Calculated results with some random noise added

Compound & Symmetry & System & Theory & Remark & Result \\
\hline
orthorhombic HfO₂ & Pca2₁, orthorhombic & complex of a C-on-O substitution and a Sr-on-Hf substitution (CO–SrHf) & approximate hybrid DFT (HSE06) & - & (2-/3-) charge transition level above the VBM 3.63 eV \\
monoclinic ordered Hf₀.₅Zr₀.₅O₂ & Pc, monoclinic & complex of a Ga-on-Hf substitution and an Y-on-Zr substitution (GaHf–YZr), atomically ordered alloy & approximate hybrid DFT (HSE06) & the host may rearrange around Ga_Hf–Y_Zr(+1) & (+/0) charge transition level above the VBM 0.23 eV \\
4H-SiC & - & Si vacancy (VSi) & approximate hybrid DFT (HSE06) & v_Si(-4) may not be converged; v_Si can rearrange into a lower defect & (3-/4-) charge transition level above the VBM 3.31 eV \\
beta-Ga₂O₃ & C2/m, monoclinic & complex of a Li-on-Ga substitution and an O vacancy (LiGa–VO) & approximate hybrid DFT (HSE06) & - & (0/2-) charge transition level above the VBM 4.48 eV \\
sapphire (Al₂O₃) & - & complex of a C-on-O substitution and an Y-on-Al substitution (CO–YAl) & approximate hybrid DFT (HSE06) & C_O–Y_Al(+4) may not be converged; the host may rearrange around C_O–Y_Al(+4) & (4+/3+) charge transition level above the VBM 1.98 eV \\
monoclinic ZrO₂ & P2₁/c, monoclinic & complex of an Al-on-Zr substitution and a Hf-on-Zr substitution (AlZr–HfZr) & approximate hybrid DFT (HSE06) & the host may rearrange around Al_Zr–Hf_Zr(+1) & (+/0) charge transition level above the VBM 0.03 eV \\
GaN & - & complex of a C-on-N substitution and a Mg-on-Ga substitution (CN–MgGa) & approximate hybrid DFT (HSE06) & - & (2+/-) charge transition level above the VBM 0.77 eV \\
cubic Y₂O₃ & - & complex of a F-on-O substitution and an O vacancy (FO–VO) & approximate hybrid DFT (HSE06) & at or just beyond a band edge in HSE06 & (2-/3-) charge transition level above the VBM 5.79 eV \\